{"compound": "Rb2TiI6", "space_group": "Fm-3m", "system": "(100)-oriented surface", "method": "ML-r2SCAN+rVV10", "surface energy [J/m2]": 0.18}
{"compound": "K3SnBr6", "space_group": "R-3", "system": "(0001) surface", "method": "ML-r²SCAN", "ionization potential [eV]": 5.27}